Estimated by a model fitted to DFT

surrogate HSE06 hybrid DFT predicts that the Al-H pair (Al_W–H_i) in tungstenite (WS2) (P63/mmc) has a complex binding energy for Fermi energy at mid-gap (> 0 is attractive) of 1.85 eV.